Surrogate-model predictions

Pd substituting for Si paired with F on the C sublattice at nearest-neighbour distance in 4H-SiC was studied in ML-HSE06, where its energy lowering upon pairing, F_C(+1) + Pd_Si(0) → F_C–Pd_Si(+1) equals 3.16 eV.

A single As atom replacing O immediately neighbouring the Zr-on-Hf substitution in monoclinic HfO2 was studied in ML-HSE06, where its binding energy (positive if they attract) (Fermi level at the conduction band's bottom) equals -0.02 eV.

Within ML-HSE06, the Li-on-Zn substitution and the F_i defect on neighbouring sites in zinc-blende ZnSe is found to have a binding energy (positive if they attract) (Li_Zn(-1) + F_i(+1) → Li_Zn–F_i(0)) of 0.88 eV.

The Br_O-Fe_Ga pair in beta-Ga2O3 was studied in estimated HSE06, where its binding energy (positive if they attract) (Br_O(+1) + Fe_Ga(0) → Br_O–Fe_Ga(+1)) equals 0.05 eV.

Li on the Ti site next to Te substituting for O in anatase TiO2 (space group I41/amd) was studied in estimated HSE06, where its binding energy for E_F pinned at mid-gap equals 3.04 eV.

Within ML-HSE06, F on O's site next to W on La's site in hexagonal La2O3 is found to have a defect-pair binding energy for F_O(+1) + W_La(+1) → F_O–W_La(+2) of 0.07 eV.

A complex of C in place of one Al atom and substitutional Te on the O sublattice in theta-Al2O3 was studied in estimated HSE06, where its binding energy associated with C_Al(-2) + Te_O(0) → C_Al–Te_O(-2) equals 2.2 eV.

Within ML-predicted HSE06, Be substituting for Ga paired with an interstitial Ni atom at nearest-neighbour distance in wurtzite GaN (space group P63mc) is found to have a pair binding energy (Be_Ga(-1) + Ni_i(+1) → Be_Ga–Ni_i(0)) of 1.3 eV.

Within surrogate HSE06, a complex of Ag in place of one Si atom and an extra, interstitial Fe atom in silicon is found to have a stabilization energy of the pair in Ag_Si(-1) + Fe_i(0) → Ag_Si–Fe_i(-1) of 1.15 eV.

C on N's site next to Na on B's site in cubic BN was studied in estimated HSE06, where its binding energy (attraction positive) for C_N(0) + Na_B(+1) → C_N–Na_B(+1) equals 2.42 eV.

The complex formed by S at a substitutional site and vanadium at a substitutional site in cubic carbon (space group Fd3̄m) was studied in estimated HSE, where its binding energy for S_C⁰ + vanadium_C⁻¹ → (S_C–vanadium_C)⁻¹ (energy cost of separating the pair) equals 1.9 eV.

N on S's site next to interstitial Co in 2H-MoS2 was studied in surrogate HSE06, where its charge-neutral pair binding energy equals 1.78 eV.